crystal	space group	case	theory	remark	result
C24H24N2O2	P-1	-	ML-HSE	-	predicted energy band gap 3.39 eV
In0.125Ga0.875As0.6875P0.3125/AlAs0.25P0.75 on GaAs(001)	-	-	ML-HSE06 + spin-orbit coupling	this method failed a lab check	VBO (first layer − the second layer) 0.70 eV
In2AsP	R3m	H interstitial defect (H_i)	ML-r²SCAN+rVV10 with HSE06 band edges	further charges may be stable	transition level ε(+/0) measured from the VBM 0.82 eV
HgUO8Te2	C2	-	ML-r²SCAN+rVV10	-	effective mass of electrons 21.2 mₑ
In0.625Ga0.375As/In0.5625Al0.4375As interface (substrate: GaAs(001))	-	-	ML-HSE06 + spin-orbit coupling	this method failed a lab check	VBO (first layer − the second layer) 0.27 eV
K2MgSiS4	C2	-	ML-HSE	-	predicted energy band gap 4.38 eV
amorphous SiO2/SnO2-doped In2O3 (12.3 mol% SiO2 and 12.3 mol% SnO2)	-	-	ML-r²SCAN+rVV10	a learned potential made the glass	density 6.58 g/cm³
In2Pd2Cs	C2/m	-	ML-r²SCAN	-	resistivity ρ at 300 K 26.0 μΩ-cm